Estimated by a model fitted to DFT

ML-HSE06 gives W on the Zr sublattice in the first coordination shell of one Ge atom in place of a host Zr atom in monoclinic ZrO2 a pair binding energy for a Fermi level at mid-gap of 0.47 eV.